According to ML-r2SCAN+rVV10, tetragonal Fr3BeCl5 (I4/m) has a hole mass (in the ab plane) of 6.8 m_e.
At the ML-r2SCAN+rVV10 level, LiZnF3 (R-3) shows a hole mass (in the ab plane) of 6.6 m_e.
At the ML-r2SCAN+rVV10 level, trigonal antimony selenobromide (SbSeBr) (P3m1) shows a hole mass (in the ab plane) of 0.98 m_e.
According to ML-r2SCAN+U, rhombohedral Cs2HgHf3F12 (R-3m) has a hole mass (in the ab plane) of 6.9 m_e.
According to ML-r2SCAN, tetragonal LiOsO4 (I41/a) has a hole mass (in the ab plane) of 7.5 m_e.
According to ML-r2SCAN+rVV10, tetragonal Cs3Ge2Cl7 (I4/mmm) has a hole mass (in the ab plane) of 0.115 m_e.
According to ML-r2SCAN+rVV10, trigonal RbMgAsCl6 (P312) has a hole mass (in the ab plane) of 16.1 m_e.
At the ML-r2SCAN level, trigonal Rb3MgZn2F9 (P-3m1) shows a hole mass (in the ab plane) of 3.13 m_e.
At the ML-r2SCAN+rVV10 level, hexagonal CsSmO2 (P63/mmc) shows a hole mass (in the ab plane) of 2.69 m_e.
According to ML-r2SCAN, rhombohedral RbBiO3 (R3) has a hole mass (in the ab plane) of 12.0 m_e.
At the ML-r2SCAN+rVV10 level, trigonal triniobium octabromide (Nb3Br8) (P-3m1) shows a hole mass (in the ab plane) of 5.8 m_e.
At the ML-r2SCAN+rVV10 level, tetragonal dipotassium disulfide (KS) (I4/mcm) shows a hole mass (in the ab plane) of 2.87 m_e.
At the ML-r2SCAN level, tetragonal RbLiZn2F6 (P4/mmm) shows a hole mass (in the ab plane) of 1.46 m_e.
According to ML-r2SCAN+rVV10, trigonal K2Rb2Sb2AsPS4 (P3m1) has a hole mass (in the ab plane) of 1.99 m_e.
At the ML-r2SCAN+rVV10 level, ZnHgTe2 (R3m) shows a hole mass (in the ab plane) of 0.36 m_e.
At the ML-r2SCAN level, tetragonal EuMnSbCl (P4/nmm) shows a hole mass (in the ab plane) of 8.1 m_e.
According to ML-r2SCAN, tetragonal CeZrS4 (I41/amd) has a hole mass (in the ab plane) of 0.81 m_e.
At the ML-r2SCAN+rVV10 level, K2Si(OH)6 (R-3) shows a hole mass (in the ab plane) of 9.5 m_e.
At the ML-r2SCAN+rVV10 level, hexagonal La3MgInTe7 (P63) shows a hole mass (in the ab plane) of 0.87 m_e.
According to ML-r2SCAN, hexagonal Rb2YNdO4 (P-6m2) has a hole mass (in the ab plane) of 3.03 m_e.
At the ML-r2SCAN level, tetragonal LuGd(PO4)2 (I-4m2) shows a hole mass (in the ab plane) of 3.05 m_e.
According to ML-r2SCAN, RbLu(CO3)2 (R-3) has a hole mass (in the ab plane) of 3.8 m_e.
According to ML-r2SCAN+U+rVV10, RaCoBr4 (I41/amd) has a hole mass (in the ab plane) of 5.8 m_e.
At the ML-r2SCAN level, tetragonal ZnCaTi2N4 (P4mm) shows a hole mass (in the ab plane) of 0.49 m_e.